Calculated results with some random noise added

approximate HSE06 run on HfO2 (space group Pca21, no. 29), interstitial H next to a Ta-on-Hf substitution finished: (2-/3-) CTL below the CBM = 0.61 eV